{"formula": "calcium magnesium ruthenium hydride (CaMgRuH₆)", "sg": "F4̄3m", "xc": "ML-r2SCAN", "hole mass [m0]": 13.3}
{"formula": "H₅N₃O₅Th₄", "sg": "Cmc2₁", "xc": "ML-r²SCAN+rVV10", "hole mass [m0]": 2.01}
{"formula": "francium potassium fluoride (Fr₄KF₅)", "sg": "I4/m", "xc": "ML-r2SCAN", "hole mass [m0]": 2.39}
{"formula": "Ge₂H₁₀C₄O₃", "sg": "P1̄", "xc": "ML-r2SCAN", "hole mass [m0]": 5.3}